non-crystalline arsenic-tellurium (37 at.% As and 63 at.% Te); ML-r2SCAN+D3 (remark: a learned potential made the glass); formation energy 0.12 eV atom⁻¹
non-crystalline B37.9Mg7.8O33.7N20.6; ML-r2SCAN with HSE06's shift (remark: a learned potential made the glass; this method failed a lab check); estimated optical band gap (Tauc) 5.31 eV
Ti12V8As9Ir6C5 (space group R3); ML-PBEsol; estimated electronic band gap 0.00 eV
cubic AlZn3Si8Ru12 (space group Fm-3m, no. 225); ML-r2SCAN; intrinsic resistivity at 300 K 5.7 μΩ·cm
non-crystalline Lu30.1Mg12.3O57.5; ML-r2SCAN with HSE06's shift (remark: a learned potential made the glass; this method failed a lab check); estimated optical band gap (Tauc) 4.86 eV
non-crystalline arsenic-tellurium-selenium-sulfur (15 at.% As, 13 at.% Te, 31 at.% Se and 41 at.% S); an ML model of a learned potential; density 3.67 g/cm³
amorphous As25Ga6Ge8Se61; ML-r2SCAN+D3 (remark: a learned potential made the glass); estimated E_gap (excl. tail states) 1.70 eV
I4/mmm Gd2BiO2(001) on P-1 In4Sn3O12(001); ML-r2SCAN+rVV10 with HSE06 band edges (remark: this method failed a lab check; 4f levels left out); n-type Schottky barrier -0.84 eV
Nb5Ge3(211) on Bi2Se3(0001); ML-r2SCAN+rVV10 with HSE06 band edges (remark: this method failed a lab check); n-type Schottky barrier -0.54 eV
cubic Zr3N4 (zirconium(IV) nitride) (space group I-43d, no. 220); ML-r2SCAN+rVV10; electron effective mass 0.40 m₀
tetragonal ZrTiAl (110) surface (space group I4mm, no. 107); an ML model of the study of adsorption in HSE06+D4 (starting from r2SCAN's structures); energy of adsorption of hydrogen from D4-corrected HSE06 -1.16 eV
Y6Mn4Bi4Te2Pd3 (space group P21/m); ML-r2SCAN+rVV10; estimated electronic band gap 0.00 eV
cubic Fe2Sc3Ru (space group P4_332, no. 212); ML-r2SCAN, quasi-harmonic to first order; average linear CTE at 300 K (r2SCAN) 10.0 ppm/°C
trigonal In2GeTe4 (space group P3, no. 143); ML-r2SCAN+rVV10; electron effective mass 0.42 m₀
Cm AlGa3N4(010) [wurtzite (11-20)] on C2/c BiVO4(010); ML-r2SCAN+rVV10 (remark: this method failed a lab check); work of separation W_sep 2.15 J m⁻²
orthorhombic KNa2CrO4 (space group I222, no. 23); ML-r2SCAN+U; electron effective mass 9.2 m₀